Machine-learning estimates, not calculations

film of Au(111) [Fm$\bar{3}$m] on NiAs(10$\bar{1}$0) [P6$_{3}$/mmc] by ML-r2SCAN+rVV10 → work of separation 1.58 J/m²
Pt(001) coating on TiC(001) by ML-r2SCAN+rVV10 (remark: this method has passed no lab check, and failed one on pairs that react) → work of separation 3.38 J/m²
film of Cu(110) [Fm$\bar{3}$m] on ZrTe$_{2}$(0001) [P$\bar{3}$m1] by ML-r2SCAN+rVV10 → work of separation 1.24 J/m²
film of HfMo$_{2}$(110) [Fd$\bar{3}$m] on ThN(100) [Fm$\bar{3}$m] by ML-r2SCAN+rVV10 → work of separation 3.19 J/m²
film of SrGa$_{4}$(112) [I4/mmm] on YbHg(110) [Pm$\bar{3}$m] by ML-r2SCAN+rVV10 → work of separation 1.64 J/m²
film of Pt(111) [Fm$\bar{3}$m] on TcP$_{3}$(100) [Pnma] by ML-r2SCAN+rVV10 (remark: this method failed a lab check: work of separation) → work of separation 3.24 J/m²
Im-3m W(110) on Fm-3m Pt(111) by ML-r2SCAN+rVV10 → work of separation 5.77 J/m²
film of W$_{2}$C(101) [Pbcn] on CuAu(110) [P4/mmm] by ML-r2SCAN+rVV10 → work of separation 3.61 J/m²